Machine-learning estimates, not calculations

Task: estimate the ML-estimated HSE06 result for a pair made of a substitutional molybdenum impurity at the cadmium site and a substitutional aluminum impurity at the cadmium site in CdTe.
Answer: E<sub>bind</sub> for Fermi energy at the valence band edge (positive means attraction) -0.19 eV

Q: What does ML-estimated HSE06 give for a pair made of a substitutional rhenium impurity at the aluminum site and a substitutional iron impurity at the aluminum site in AlN?
A: The E<sub>bind</sub> for Fe<sub>Al</sub><sup>×</sup> + Re<sub>Al</sub><sup>•</sup> → (Fe<sub>Al</sub>-Re<sub>Al</sub>)<sup>•</sup> (positive means attraction) is 0.41 eV.

Task: estimate the ML-HSE06 result for a pair made of a substitutional titanium impurity at the tungsten site and a substitutional carbon impurity at the tungsten site in 2H-WS<sub>2</sub> (remark: shallow levels aren't counted).
Answer: transition level ε(-3/-2) measured from the VBM 1.5 eV

Task: estimate the ML-predicted r²SCAN result for diffusion of the Sc<sub>Pt</sub>-V<sub>Pt</sub> complex in Pt.
Answer: migration barrier 1.42 eV

Q: What does estimated HSE06 give for a pair made of a substitutional manganese impurity at the indium site and a substitutional hafnium impurity at the indium site in ZnGaInO<sub>4</sub> [P2/m] (compositionally ordered alloy) (remark: shallow levels aren't counted)?
A: The transition level ε(+1/+2) measured from the VBM is 0.59 eV.

Task: estimate the estimated r²SCAN result for diffusion of the I<sub>O</sub>-V<sub>O</sub> complex in Al<sub>2</sub>O<sub>3</sub> [C2/m] (θ-phase, q = +1).
Answer: migration barrier 4.28 eV

Q: What does ML-estimated r²SCAN give for O migration by the vacancy mechanism in GaP [F-43m] (zinc-blende, on P's site, paired with a vacancy of P, charge +2)?
A: The migration barrier is 2.65 eV.

Q: What does ML-estimated HSE06 give for yttrium diffusing interstitially in In<sub>2</sub>O<sub>3</sub> [Ia-3] (bixbyite, q = +3)?
A: The migration barrier is 1.63 eV.

Q: What does ML-predicted HSE06 give for a pair made of a substitutional zinc impurity at the tin site and a substitutional germanium impurity at the tin site in tetragonal rutile SnO<sub>2</sub>?
A: The E<sub>bind</sub> for Ge<sub>Sn</sub><sup>×</sup> + Zn<sub>Sn</sub>′ → (Ge<sub>Sn</sub>-Zn<sub>Sn</sub>)′ (positive means attraction) is 0.4 eV.

Q: What does ML-predicted HSE06 give for Ge on Si's site next to interstitial Co in 3C-SiC [F-43m]?
A: The E<sub>bind</sub> for Fermi energy at the conduction band edge (positive means attraction) is -0.05 eV.

Task: estimate the estimated r²SCAN result for As migration by the vacancy mechanism in La2O3 [P-3m1] (hexagonal, on O's site, paired with a vacancy of O, charge -1).
Answer: migration barrier 2.85 eV

Q: What does ML-predicted HSE06 give for C on Cu's site next to Nb on Cu's site in Cu2O [Pn-3m] (remark: shallow levels aren't counted)?
A: The transition level ε(+1/+2) measured from the VBM is 0.39 eV.

Q: What does surrogate HSE06 give for a pair made of a substitutional cadmium impurity at the beryllium site and a substitutional carbon impurity at the oxygen site in α-BeO?
A: The E<sub>bind</sub> for C<sub>O</sub><sup>•</sup> + Cd<sub>Be</sub><sup>×</sup> → (C<sub>O</sub>-Cd<sub>Be</sub>)<sup>•</sup> (positive means attraction) is 1.5 eV.

Task: estimate the ML-HSE06 result for a pair made of fluorine in an interstitial position and a substitutional carbon impurity at the gallium site in CuAu-I ordered In<sub>0.5</sub>Ga<sub>0.5</sub>As (compositionally ordered alloy).
Answer: E<sub>bind</sub> for neutral pair from neutral constituents (positive means attraction) 1.18 eV

Q: What does ML-estimated HSE06 give for a pair made of carbon in an interstitial position and a substitutional carbon impurity at the oxygen site in quartz (SiO<sub>2</sub>) [P3<sub>2</sub>21]?
A: The E<sub>bind</sub> for neutral pair from neutral constituents (positive means attraction) is 4.28 eV.

Q: What does estimated HSE06 give for a pair made of a gallium monovacancy and a substitutional lithium impurity at the gallium site in GaN?
A: The E<sub>bind</sub> for Li<sub>Ga</sub>′′ + V<sub>Ga</sub>′ → (Li<sub>Ga</sub>-V<sub>Ga</sub>)′′′ (positive means attraction) is -0.49 eV.